The numbers that follow are not calculations or measurements: all are machine-learned estimates of what the specified method would give. Some random noise has been added.

For the nearest-neighbour configuration of an interstitial O atom and substitutional Te on the P site in GaP (F-43m), ML-estimated HSE06 gives the complex binding energy (sum of the two neutral formation energies minus that of the neutral pair) as 1.1 eV.
Applied to the Al interstitial paired with In occupying one Ga site at nearest-neighbour distance in GaP (F-43m), ML-estimated HSE06 gives the neutral complex binding energy as 0.7 eV.
For As substituting for O with F at a site normally held by O as its nearest neighbour in θ-Al2O3, ML-estimated HSE06 gives the binding energy (energy released when two neutral defects form a neutral pair) as 3.0 eV.
The ML-estimated HSE06 result for the binding energy (cost of moving the two defects far apart, all species neutral) of a single Co interstitial and the Nb interstitial in adjacent positions in the tetragonal SrTiO3 lattice is 0.76 eV.
The ML-estimated HSE06 data give the pair stabilization energy (energy saved by combining two neutral defects into a neutral complex) for HfZrO4 (Pc) with F occupying one O site sitting right next to the W-on-Hf substitution as about 3.4 eV.
In the ML-estimated HSE06 description of Cu2O with H occupying one O site sitting right next to the Br-on-O substitution, the defect binding energy (pair and separate parts all uncharged, positive means bound) is about 1.6 eV.
The short answer is that the ML-estimated HSE06 neutral binding energy (referenced to the two isolated neutral defects, positive if pairing is favoured) for the 1NN complex of P occupying one O site with a single Cr atom replacing Sn in SnO2 (P42/mnm) is 1.3 eV.
The ML-estimated HSE06 prediction for the binding energy (neutral pair relative to its separate neutral parts, positive if bound) of a single F interstitial trapped at a single La vacancy in LaAlO3 is 0.89 eV.
We report the ML-estimated HSE06 defect binding energy (pair and separate parts all uncharged, positive means bound) for one Te atom in place of a host O atom adjacent to the B interstitial in SnO2 as -0.3 eV.
For the complex binding energy (sum of the two neutral formation energies minus that of the neutral pair) for the 1NN complex of Ca at a site normally held by La with Cd on the La sublattice in LaAlO3, the ML-estimated HSE06 value is about 0.5 eV.
Our ML-estimated HSE06 estimate of the binding energy (drop in energy from two distant neutral defects to one neutral pair) for the nearest-neighbour configuration of Cl occupying one O site and the Hf interstitial in wurtzite ZnO is -0.92 eV.
The short answer is that the ML-estimated HSE06 neutral-pair binding energy for one Br atom in place of a host O atom paired with La at a site normally held by Ge at nearest-neighbour distance in GeO2 (P42/mnm) is 3.6 eV.
